# Learned estimates of DFT results for real and hypothetical materials (not calculations)

Within ML-r2SCAN+U shifted to the HSE06 gap, Mn4SnF2P4B2O18 [P-1] is found to have a zero-frequency electronic refractive index of 1.65.
Rb$_{7}$MgPoTe$_{9}$Pb$_{6}$ [P$\bar{1}$] was studied in ML-r2SCAN+rVV10 shifted to the HSE06 gap, where its zero-frequency electronic refractive index equals 2.82.
Within ML-r2SCAN+rVV10 shifted to the HSE06 gap, CaYInCl$_{6}$ [P$\bar{3}$1c] is found to have a zero-frequency electronic refractive index of 1.77.
Within ML-r2SCAN+rVV10 shifted to the HSE06 gap, magnesium orthoarsenate (Mg$_{3}$(AsO$_{4}$)$_{2}$) [R$\bar{3}$m] is found to have a zero-frequency electronic refractive index of 1.71.
Within ML-r2SCAN shifted to the HSE06 gap, Ba$_{5}$Nd$_{3}$F$_{19}$ [R3m] is found to have a zero-frequency electronic refractive index of 1.555.
Within ML-r2SCAN+rVV10 shifted to the HSE06 gap, Rb$_{3}$MgGe$_{2}$S$_{4}$O$_{6}$F$_{7}$ [R$\bar{3}$] is found to have a zero-frequency electronic refractive index of 1.64.
Within ML-r2SCAN+U shifted to the HSE06 gap, Be$_{3}$Mo$_{2}$O$_{7}$ [Cc] is found to have a zero-frequency electronic refractive index of 2.27.
Rb$_{2}$Ca$_{2}$NpS$_{6}$ [C2/m] was studied in ML-r2SCAN+rVV10 shifted to the HSE06 gap, where its zero-frequency electronic refractive index equals 2.15.
RaPbBr$_{4}$ [C2/c] was studied in ML-r2SCAN+rVV10 shifted to the HSE06 gap, where its zero-frequency electronic refractive index equals 1.99.
Within ML-r2SCAN shifted to the HSE06 gap, Zn$_{2}$SeS [P3m1] is found to have a zero-frequency electronic refractive index of 2.36.
Li7Co2O6 [P1] was studied in ML-r2SCAN+U shifted to the HSE06 gap, where its zero-frequency electronic refractive index equals 1.88.
Within ML-r2SCAN+rVV10 shifted to the HSE06 gap, HgNF [C2/m] is found to have a zero-frequency electronic refractive index of 1.85.
Within ML-r2SCAN+rVV10 shifted to the HSE06 gap, monoclinic IrI2Se [C2/m, monoclinic] is found to have a zero-frequency electronic refractive index of 3.08.
Within ML-r2SCAN shifted to the HSE06 gap, PbMoO$_{3}$(SO$_{3}$) [P$\bar{1}$] is found to have a zero-frequency electronic refractive index of 2.08.
strontium iodide (SrI$_{2}$) [I4/mcm] was studied in ML-r2SCAN+rVV10 shifted to the HSE06 gap, where its zero-frequency electronic refractive index equals 2.02.
Within ML-r2SCAN shifted to the HSE06 gap, RbSc2F7 [Cmmm] is found to have a zero-frequency electronic refractive index of 1.481.